Within ML-r2SCAN+rVV10, bilayer CrOBr (remark: this method failed a lab check) is found to have a work of separation of 0.251 J m⁻².

a Sc$_3$Mn$_5$Zn$_4$Pd$_{10}$(010) slab in Pm was studied in ML-DFT-r2SCAN, where its work function Φ equals 4.22 eV.

Within ML-r2SCAN+rVV10, Pnnm RuSb2(110) on P21/m V2O5(001) (remark: this method failed a lab check) is found to have a work of separation of 0.74 J m⁻².

BNO$_3$ in P2$_1$/c was studied in ML-r2SCAN and r2SCAN+rVV10, where its high-frequency dielectric constant equals 2.46.

Within ML-DFT-HSE06, S on As's site in As2SSe2 in R3m (remark: further charges may be stable) is found to have a (0/+) thermodynamic transition level above the valence band edge of 0.49 eV.

a Bi$_4$As$_3$Se(10-1) slab in Pm was studied in ML-r2SCAN+rVV10, where its surface energy per unit area equals 0.39 J m⁻².

YCa$_2$Mn$_2$ in C2/c was studied in ML-DFT-r2SCAN, where its formation energy per atom equals 0.12 eV per atom.

Within ML-DFT-HSE06, amorphous As69Sr27Ta4 oxynitride with 14% N (remark: a learned potential made the glass) is found to have an estimated bandgap energy with band tails included of 3.86 eV.

Ba(110) on MoO2(010) (tugarinovite structure) was studied in ML-r2SCAN+rVV10 (remark: this method failed a lab check), where its work of separation equals 2.08 J m⁻².

Within ML-RPBE, the (100) surface of Cs2Cu4Sn5BiAu4 in C2/m is found to have a RPBE-calculated adsorption energy E$_{ads}$ for OH of -0.25 eV.

MgGa2Se3 in Pmma was studied in ML-DFT-r2SCAN, where its r2SCAN high-frequency relative permittivity equals 6.23.

a-Zr-Y-Al-O-N (cation ratio Zr:Y:Al = 43:33:24, N/(N+O) = 0.28) was studied in ML-r2SCAN+rVV10 (remark: a learned potential made the glass), where its E-modulus equals 132 GPa.